Learned estimates of DFT results for materials that may not exist.

Compound & Symmetry & Theory & Remark & Result \\
\hline
Co(0001) on a B-type pentoxide-structured Ta2O5(110) substrate & - & ML-r²SCAN+rVV10 with HSE06 band edges & - & electron barrier 1.75 eV \\
Li3Mo(PO4)2 & C2/m & ML-r²SCAN+U & - & electron effective mass 7.5 m_e \\
crystalline Ta3AlN4 on amorphous ZrO2 & - & ML-DFT-r2SCAN & a learned potential made the glass; this method failed a lab check & effective work function 3.93 eV \\
cubic LaY3Se4 & Pm-3m & ML-DFT-r2SCAN & - & bulk modulus 82 GPa \\
silver containing dissolved bismuth at 550 kelvin & - & ML-DFT-r2SCAN & - & free energy of segregation to grain boundaries -0.33 eV \\
amorphous Al49Ba35Nb16 oxide & - & ML-r²SCAN+rVV10 & a learned potential made the glass & density 4.23 g/cm³ \\
amorphous Y31Sb26Ta23Al20 oxide & - & ML-DFT-HSE06 & a learned potential made the glass & predicted gap with tail states 4.69 eV \\
triclinic Ag5Zn2Ga2 & P-1 & ML-DFT-r2SCAN & - & shear modulus 22.9 GPa \\